Rough figures, taken from calculations and perturbed at random

approximate r2SCAN run on BeO in P63mc, interstitial Zr atoms in the +2 charge state, wurtzite (remark: If the spin changes on the way, to 2 unpaired electrons, the barrier in r2SCAN could be as low as 1.98 eV) finished: migration barrier (within the (0 0 1) plane) = 2.16 eV
approximate HSE06 run on ZnTe, interstitial Co with charge +1, zinc-blende, unpaired electrons: 2 (remark: The search reached its limit of time before it had tried every likely hop, so a lower path is likelier than usual) finished: migration barrier (in all three dimensions) = 0.07 eV
approximate HSE06 run on GaP in F-43m, 0 state of Ta on interstitial sites, zinc-blende, unpaired electrons: 1 (remark: The search reached its limit of time before it had tried every likely hop, so a lower path is likelier than usual; If the spin changes on the way, to 3 unpaired electrons, the barrier in r2SCAN could be as low as 1.66 eV; If the spin changes on the way, to 3 unpaired electrons, the barrier in HSE06 could be as low as 1.70 eV) finished: migration barrier (in all three dimensions) = 1.96 eV
approximate r2SCAN run on fluorite CaF2, diffusing As interstitials in the +3 charge state (remark: 3 of the search's elastic bands or relaxations gave no result, which could hide a lower path; r2SCAN's barrier changed by -0.37 eV from the smaller supercell to the larger, so it may not be converged in the cell's size; The lowest form's or the saddle's largest moves, in the smaller cell and then in HSE06, add up to over 0.8 Å, so HSE06's value is less sure) finished: migration barrier (in all three dimensions) = 2.46 eV